Estimates for ideal, clean interfaces

## Mo<sub>2</sub>N(001) [I4<sub>1</sub>/amd] deposited on LiPb(10-11) [R-3m]
ML-r2SCAN+rVV10 results
work of separation: 1.98 J/m²

## NaRhO<sub>2</sub>(0001) [R-3m] deposited on SrTiO<sub>3</sub>(110) [Pm-3m]
ML-r2SCAN+rVV10 results
work of separation: 0.85 J/m²

## Mo(111) [Im-3m] deposited on NiSb(0001) [P6<sub>3</sub>/mmc]
ML-r2SCAN+rVV10 results
work of separation: 3.81 J/m²

## Ni(111) on Ti-ended CaTiO3(010) (orthorhombic perovskite structure)
ML-r2SCAN+rVV10 results
remark: this method failed a lab check: a work of adhesion's change between two substrates
work of separation: 1.52 J/m²

## B<sub>6</sub>As(10-11) [R-3m] deposited on Rb<sub>2</sub>S(110) [Fm-3m]
ML-r2SCAN+rVV10 results
work of separation: 0.89 J/m²

## Li(110)/Si-terminated A15-structured Mo<sub>3</sub>Si(110) interface
ML-r2SCAN+rVV10 results
remark: this method has passed no lab check, and failed one on pairs that react
work of separation: 2.2 J/m²

## NbGa<sub>3</sub>(101) [I4/mmm] deposited on Pt<sub>5</sub>Se<sub>4</sub>(001) [P2<sub>1</sub>/c]
ML-r2SCAN+rVV10 results
work of separation: 1.85 J/m²

## P63/mmc Sr(0001) on P42/mnm TaO2(101)
ML-r2SCAN+rVV10 results
work of separation: 1.53 J/m²

## P4/mbm Hf3Si2(111) on Pmn21 Cu2CdSiS4(110)
ML-r2SCAN+rVV10 results
remark: this method failed a lab check: work of separation
work of separation: 1.97 J/m²

## P63/mmc Ho(10-11) on I4/mmm In(001)
ML-r2SCAN+rVV10 results
work of separation: 2.26 J/m²

## PtCoO<sub>2</sub>(0001) [R-3m] deposited on Ta<sub>2</sub>B(211) [I4/mcm]
ML-r2SCAN+rVV10 results
work of separation: 6.84 J/m²

## Im-3m Ta(110) on Fd-3m Bi2Ru2O7(111)
ML-r2SCAN+rVV10 results
work of separation: 4.93 J/m²

## Cu(111) [Fm-3m] deposited on CuNbO<sub>3</sub>(110) [C2/m]
ML-r2SCAN+rVV10 results
remark: this method failed a lab check: work of separation
work of separation: 1.1 J/m²

## I41/amd WB(112) on Pm-3m RuAl(100)
ML-r2SCAN+rVV10 results
work of separation: 6.13 J/m²

## Pd<sub>2</sub>B(010) [Pnnm] deposited on CoGe<sub>2</sub>(201) [Cmce]
ML-r2SCAN+rVV10 results
work of separation: 2.4 J/m²

## ScB<sub>2</sub>(11-20) [P6/mmm] deposited on BaI<sub>2</sub>(001) [Pnma]
ML-r2SCAN+rVV10 results
remark: this method failed a lab check: work of separation
work of separation: 0.67 J/m²

## Cmc21 MoP2(010) on P63mc AlN(11-20)
ML-r2SCAN+rVV10 results
remark: this method failed a lab check: work of separation
work of separation: 1.19 J/m²

## V<sub>3</sub>S(110) [I-42m] deposited on Ag<sub>2</sub>BaGeS<sub>4</sub>(001) [I-42m]
ML-r2SCAN+rVV10 results
remark: this method failed a lab check: work of separation
work of separation: 1.45 J/m²

## P-6m2 WN(10-12) on F-43m ErNiSb(110)
ML-r2SCAN+rVV10 results
remark: this method failed a lab check: work of separation
work of separation: 3.17 J/m²

## Cr<sub>2</sub>AlC(10-10) [P6<sub>3</sub>/mmc] deposited on YSb(100) [Fm-3m]
ML-r2SCAN+rVV10 results
work of separation: 1.33 J/m²

## P-4m2 Si3Ge(112) [diamond structure (110)] on C2/c LaNbO4(010)
ML-r2SCAN+rVV10 results
work of separation: 0.76 J/m²

## Au(110) [Fm-3m] deposited on Al(100) [Fm-3m]
ML-r2SCAN+rVV10 results
work of separation: 2.76 J/m²

## Fm-3m TiC(100) on P213 FeSi(110)
ML-r2SCAN+rVV10 results
remark: this method failed a lab check: work of separation
work of separation: 2.96 J/m²

## SrTe(100) [Fm-3m] deposited on SrS(100) [Fm-3m]
ML-r2SCAN+rVV10 results
work of separation: 0.34 J/m²